These calculated values have been blurred a little, so none is exact

Within approximate HSE06, the nearest-neighbour configuration of a single Y atom replacing Hf and Sc at a site normally held by Hf in HfO2 (space group Pca21) (remark: the host may rearrange around Sc_Hf–Y_Hf(0)) is found to have a binding energy in the neutral charge state of 1.2 eV.
Within approximate HSE06, strontium on the zirconium site beside a Sr_Zr substitution in monoclinic ZrO2 (space group P21/c) (remark: the host may rearrange around Sr_Zr–Sr_Zr(-2); the host may rearrange around Sr_Zr(0)) is found to have a binding energy of the pair in charge state -2 of 0.97 eV.
Within approximate HSE06, the C self-interstitial adjacent to vanadium on the Si site in 4H-SiC (space group #186) is found to have a binding energy Eb ((vanadium_{Si}-C_{i}) (q = +2) from vanadium_{Si} (q = +1) + C_{i} (q = +1), positive means attraction) of 1.79 eV.
Within approximate HSE06, Au on the Si sublattice and the Na interstitial on neighbouring sites in diamond cubic Si (space group Fd-3m) is found to have an association energy for Au_Si(0) + Na_i(+1) → Au_Si–Na_i(+1) of 0.18 eV.
Within approximate HSE06, a F_O substitution next to substitutional germanium on the aluminum sublattice in alpha-Al2O3 (space group R-3c) is found to have a binding energy (positive if they attract) (between neutral defects) of 3.98 eV.
A single N atom replacing O immediately neighbouring N on the O sublattice in Hf0.5Zr0.5O2 in hafnia's polar orthorhombic form, with Hf and Zr in alternate (001) planes was studied in approximate HSE06, where its binding energy (positive if they attract) (Fermi level at the conduction band's bottom) equals -0.1 eV.